Approximate values: calculated results with some random noise added.

With approximate HSE06 + spin-orbit coupling, the hole barrier from Cd₀.₃₇₅Mg₀.₆₂₅Te into Zn₀.₃₁₂₅Mg₀.₆₈₇₅Te for Cd0.375Mg0.625Te/Zn0.3125Mg0.6875Te on CdTe(001) is 0.09 eV.
Question: For a BeCu contact to F-terminated diamond(001) (remark: this method failed its lab check), what is the Schottky barrier height for electrons in approximate r2SCAN with HSE06 band edges? Answer: 1.53 eV.
Question: For zinc substituted for aluminum or indium at the interface between In₀.₅Al₀.₅As and the InP(001) substrate (1.43×10¹⁴/cm²), what is the bulk-to-interface segregation energy ΔE_seg (InP bulk reference) in approximate r2SCAN? Answer: about -0.1 eV.
The value we adopt for the approximate HSE06 (0/−2) defect level below the bottom of the conduction band of a Si–C defect pair (Si_B–C_N) in h-BN (remark: C_N–Si_B(-2) may not be converged) is 1.38 eV.
This section concerns Be on Ga's site next to C on O's site in beta-Ga2O3 (C2/m), whose metastable (+4/+3) defect level below the bottom of the conduction band in approximate HSE06 is about 2.31 eV.
With exchange and correlation described by approximate r2SCAN, the solute segregation energy ΔE_seg referenced to a bulk-like site in Si for gallium occupying germanium or silicon sites at the interface of silicon grown on (001)-oriented Si₀.₇₅Ge₀.₂₅ (1.66×10¹⁴/cm²) (remark: the alloy is an ordered stand-in) is -0.11 eV.
Note that the approximate HSE06 E_bind (Na_Sr⁻¹ + Nb_Ti⁺¹ ⇌ (Na_Sr-Nb_Ti)⁰, positive = bound) for a Nb–Na defect pair (Nb_Ti–Na_Sr) in tetragonal SrTiO₃ (remark: sensitive to the host's soft mode; the perfect host can distort, which the reference lacks) is -0.02 eV.
Within approximate HSE06, the hole barrier from In₀.₅Al₀.₅As into InP for the interface between In₀.₅Al₀.₅As and the InP(001) substrate comes to about 0.03 eV.
The approximate r2SCAN with HSE06 band edges value of the Schottky barrier height for electrons for a barium monosilicide contact to silicon(001) is 0.55 eV.
The approximate HSE06 data give the E_bind (Al_Mg⁺¹ + Ti_Mg⁰ ⇌ (Al_Mg-Ti_Mg)⁺¹, positive = bound) for a Ti–Al defect pair (Ti_Mg–Al_Mg) in rock-salt MgO as 0.03 eV.
Q: What is the approximate r2SCAN (0/−2) defect level above the top of the valence band for Na on Zn's site next to Na on Zn's site in zinc-blende ZnS (F-43m)? A: 0.23 eV.
For Mg in place of Al or Ga at the interface of Al0.5Ga0.5As on GaAs(001) (1.56×10¹⁴ per cm²), the bulk-to-interface segregation energy ΔE_seg (GaAs bulk reference) expected from approximate HSE06 is -0.05 eV.
For F on O's site next to a vacancy of Sn in rutile SnO2 (P42/mnm) (remark: F_O–v_Sn can rearrange into a lower defect), the (−2/−3) defect level above the top of the valence band at the approximate PBE0 level of theory is about 3.00 eV.
Property: bulk-to-interface segregation energy ΔE_seg (GaAs bulk reference); system: indium substituted for aluminum or gallium at the interface between Al₀.₂₅Ga₀.₇₅As and the GaAs(001) substrate (0.78×10¹⁴/cm²); approximate r2SCAN value: about 0.0 eV.
Entry for a Σ13(320) grain boundary in Mo with S for its tight atom, in a 2-fold cell: approximate r2SCAN E_seg per defect = -2.1 eV.
